Estimates, from a fitted model

# ML-estimated maximum zone-centre phonon frequency [cm-1]; ML-estimated fusion temperature [kelvin]; ML-estimated thermal conductivity λ [W/(cm K)]
PbTeS | 286 930 0.0076
Bi8Ce3O24V3 | 852 1377 0.0115
Ca7Cd3Fe2As8 | 275 1523 0.0176
Sr₆Hf₃GeIr₃O₂₀ | 795 2109 0.0228
SmSnGe (Cmcm) | 206 1398 0.148
RuC₂ | 991 2015 0.67
B12Nd | 1107 2387 0.73
NaTbO2 | 484 2174 0.0465
W₂SmRbO₈ | 923 1576 0.0246
Ba₂As₃ | 231 1425 0.0100
ZnLi₆SiO₆ | 913 1412 0.0295
SmGa₃B₄O₁₂ | 1352 1516 0.0445
Ag₂TeS₄ | 404 664 0.0051
Cu2SiS4 | 536 1056 0.0187
Ag₃VS₄ | 455 1043 0.0082
ScHoP₂ | 329 2545 0.118